Estimated by a model fitted to DFT

According to estimated HSE06, interstitial H next to a N_i interstitial in C (Fd-3m) has a binding energy (positive if they attract) (H_i(0) + N_i(-1) → H_i–N_i(-1)) of 2.3 eV. At the estimated HSE06 level, Se substituting for As as a nearest neighbour of one O atom in place of a host As atom in zinc-blende GaAs (F-43m) shows a binding energy (positive if they attract) (Fermi level at mid-gap) of 0.12 eV. At the estimated HSE06 level, the -1 state of Ga_i in ZnS (zinc-blende) shows a diffusion barrier of 0.96 eV. According to estimated HSE06, sulfur replacing a silicon atom beside palladium at a silicon site in diamond cubic Si (Fd-3m) (remark: shallow levels aren't counted) has a transition level for +2/+1 relative to the VBM of 0.24 eV. At the ML-estimated r2SCAN level, Be migration by the vacancy mechanism in HfO2 (Pca21) (polar orthorhombic, on Hf's site, paired with a vacancy of Hf, charge -6) shows a migration energy of 2.08 eV. At the ML-estimated HSE06 level, Cd on Al's site next to interstitial H in θ-Al2O3 shows a binding energy of the neutral pair of 5.38 eV. At the estimated HSE06 level, Mn in place of one Si atom beside In replacing a Si atom in Si2N2O (Cmc21) (remark: shallow levels aren't counted) shows a E(0/-1) − E_VBM of 1.95 eV. According to ML-estimated HSE06, the Cl_i-Fe_i pair in wurtzite GaN (P63mc) has a binding energy (positive if they attract) (Fermi level at mid-gap) of 0.07 eV. At the ML-estimated HSE06 level, the La_Sc-Mo_Sc pair in cubic Sc2O3 (Ia-3) shows a binding energy for all-neutral constituents of 0.25 eV. At the ML-predicted HSE06 level, the nearest-neighbour configuration of Te at a site normally held by O and a vacancy left by a missing O atom in α-quartz SiO2 (remark: shallow levels aren't counted) shows a 0/-1 charge-state transition energy above the VBM of 7.16 eV. At the estimated HSE06 level, the B_Ga-Zn_Ga pair in β-Ga2O3 shows a binding energy of the complex formed via B_Ga(0) + Zn_Ga(+1) → B_Ga–Zn_Ga(+1) of 0.54 eV. According to estimated HSE06, the V_O-Na_i complex in monoclinic ZrO2 has a binding energy (Fermi level at mid-gap) of -0.09 eV.